# Estimates from a network trained on simulations for real and hypothetical materials

Compound  Symmetry  System  Method  Remark  Result
cadmium(II) selenide (CdSe)  P63/m  -  ML-r²SCAN+rVV10  -  effective hole mass 0.89 m0
amorphous Mg0.5Y0.5O1.07N0.12 deposited on Ge  -  -  ML-r²SCAN with hybrid band edges  a learned potential made the glass; this method failed a lab check  Ec(Mg0.5Y0.5O1.07N0.12) - Ec(Ge) 2.16 eV
film of orthorhombic LaYO3 (100) on cubic Si (110)  -  -  ML-r²SCAN+rVV10  this method failed a lab check  work per unit area to separate the interface into two free surfaces 1.93 J/m2
glassy tellurium yttrium magnesium oxynitride (Te0.59Y0.34Mg0.07O1.461N0.199)  -  -  ML-r2SCAN meta-GGA  a learned potential made the glass  per-atom formation energy -2.06 eV per atom
iron gallium silicide FeGa6Si  Fm-3m  (110) facet  ML-r2SCAN meta-GGA  -  specific surface energy 0.67 J/m2
Hf5Rh4Zn intermetallic  P4/mmm  -  ML-r2SCAN meta-GGA  -  plasma energy 4.69 eV
potassium selenide K3Se5  P1  carriers: holes  ML-HSE06 with spin-orbit coupling where it matters, averaged at 300 K, over all directions  -  average effective mass of holes with the HSE06 hybrid functional 2.22 m0
amorphous Si55La30B15 oxynitride with 11% N  -  -  ML-r2SCAN meta-GGA  a learned potential made the glass  low-frequency dielectric constant 10.3
CuMn2AcW4O16  P2/c  -  ML-HSE06 hybrid DFT  -  formation energy from the elements -2.22 eV per atom
actinium zinc manganese oxide Ac2ZnMnO6  C2/m  -  ML-r²SCAN+U  without LO-TO splitting  highest optical phonon frequency at Γ 683 cm^-1
Au(111) on TiSi-ended Ti5Si3(0001) (Mn5Si3 structure)  -  -  ML-r²SCAN+rVV10  this method failed a lab check  reversible work per unit area to separate the interface into two free surfaces 2.93 J/m2
amorphous SiO2/HfO2 with an oxide layer of 75% Po and 25% Ti  -  -  ML-r2SCAN meta-GGA  a learned potential made the glass; this method failed a lab check; the HfO2 is largely crystalline  change in threshold voltage -0.826 V
Y10Ge2Sb2Te7S10  P-3m1  -  ML-HSE06+D3  -  predicted energy band gap 0.70 eV
KTaSi3O9  P-6c2  Si on K's site  ML-r²SCAN with HSE06 band edges  further charges may be stable  transition level ε(+/0) measured from the VBM 4.43 eV
strontium plutonate (SrPuO3)  Cm  -  ML-PBEsol+U  -  high-frequency dielectric constant ε∞ 5.17
Zn5Ta2O9(O2)  C2/c  -  ML-r2SCAN meta-GGA  -  conduction-band effective mass 2.28 m0